Machine-learning estimates, not calculations

rhombohedral SrNiF$_{6}$(11$\bar{2}$0) on an orthorhombic CaCl$_{2}$(100) substrate by ML-predicted r²SCAN+rVV10 → work of separation 0.52 J m-2